Machine-learning estimates, not calculations

the KO(111)/CaF2(111) interface was studied in ML-predicted r2SCAN+rVV10, where its work per unit area to separate the interface into two free surfaces equals 0.25 J/m².
P63/mmc Ti2GaC(0001) on Pm-3m YbHg(110) was studied in ML-predicted r2SCAN+rVV10, where its work per unit area to separate the interface into two free surfaces equals 2.84 J/m².
Within ML-predicted r2SCAN+rVV10, Fd-3m HfW2(100) on Pnma Cd2GeAs4(001) (remark: this method failed a lab check: work of separation) is found to have a work per unit area to separate the interface into two free surfaces of 3.07 J/m².
Within ML-predicted r2SCAN+rVV10, Pm-3m ThTe(110) on Pm-3m Mg3NF3(100) (remark: this method failed a lab check: work of separation) is found to have a work per unit area to separate the interface into two free surfaces of 0.7 J/m².
the Mg(0001)/RbDyO2(10-14) interface was studied in ML-predicted r2SCAN+rVV10 (remark: this method failed a lab check: work of separation), where its work per unit area to separate the interface into two free surfaces equals 0.67 J/m².
Within ML-predicted r2SCAN+rVV10, the BaNb7O9(001)/MnSb(10-10) interface is found to have a work per unit area to separate the interface into two free surfaces of 0.73 J/m².
Fm-3m HfB12(110) on Pa-3 RuTe2(110) was studied in ML-predicted r2SCAN+rVV10 (remark: this method failed a lab check: work of separation), where its work per unit area to separate the interface into two free surfaces equals 2.04 J/m².
Within ML-predicted r2SCAN+rVV10, the Sr2Nb5O9(001)/ScPd3(111) interface is found to have a work per unit area to separate the interface into two free surfaces of 1.67 J/m².
Within ML-predicted r2SCAN+rVV10, Cu(001) on a CoO-terminated PtCoO2(01−11) (delafossite structure) substrate (remark: this method has passed no lab check, and failed one on pairs that react) is found to have a reversible work per unit area to separate the interface into two free surfaces of 2.31 J/m².
Within ML-predicted r2SCAN+rVV10, the HfGe2(010)/VN(100) interface is found to have a work per unit area to separate the interface into two free surfaces of 2.08 J/m².
Within ML-predicted r2SCAN+rVV10, the CaCrO4(101)/AlGaAs2(100) [zincblende (110)] interface is found to have a work per unit area to separate the interface into two free surfaces of 0.91 J/m².
Within ML-predicted r2SCAN+rVV10, the Cu(111)/TlSbTe2(11-20) interface (remark: this method failed a lab check: work of separation) is found to have a work per unit area to separate the interface into two free surfaces of 1.19 J/m².
Pm-3m ThTe(111) on Fm-3m AcH2(111) was studied in ML-predicted r2SCAN+rVV10, where its work per unit area to separate the interface into two free surfaces equals 1.14 J/m².
Within ML-predicted r2SCAN+rVV10, the CoB(001)/Al4CO4(110) interface (remark: this method failed a lab check: work of separation) is found to have a work per unit area to separate the interface into two free surfaces of 1.48 J/m².
Within ML-predicted r2SCAN+rVV10, the MgO(100)/CdO(100) interface is found to have a work per unit area to separate the interface into two free surfaces of 0.81 J/m².
the Be(0001)/Pt3Si(10-1) interface was studied in ML-predicted r2SCAN+rVV10, where its work per unit area to separate the interface into two free surfaces equals 3.36 J/m².
Within ML-predicted r2SCAN+rVV10, the ScPt3(100)/TiO(20-1) interface is found to have a work per unit area to separate the interface into two free surfaces of 3.69 J/m².
the Zr5Si3(10-10)/Ta4AlC3(0001) interface was studied in ML-predicted r2SCAN+rVV10, where its work per unit area to separate the interface into two free surfaces equals 4.47 J/m².
I41/amd LuVO4(100) on P61 In2Se3(10-10) was studied in ML-predicted r2SCAN+rVV10, where its work per unit area to separate the interface into two free surfaces equals 0.43 J/m².
the NaInSe2(10-14)/MgAl2O4(110) interface was studied in ML-predicted r2SCAN+rVV10, where its work per unit area to separate the interface into two free surfaces equals 0.94 J/m².
the TaO2(100)/HoTl(100) interface was studied in ML-predicted r2SCAN+rVV10, where its work per unit area to separate the interface into two free surfaces equals 2.44 J/m².
the CoGe2(110)/ZnCN2(100) interface was studied in ML-predicted r2SCAN+rVV10 (remark: this method failed a lab check: work of separation), where its work per unit area to separate the interface into two free surfaces equals 0.67 J/m².
Within ML-predicted r2SCAN+rVV10, Pm-3m FeCo(110) on P42/mnm SnO2(110) (remark: this method failed a lab check: work of separation) is found to have a work per unit area to separate the interface into two free surfaces of 1.9 J/m².
the Ir2Si(100)/MnIr(112) interface was studied in ML-predicted r2SCAN+rVV10, where its work per unit area to separate the interface into two free surfaces equals 4.67 J/m².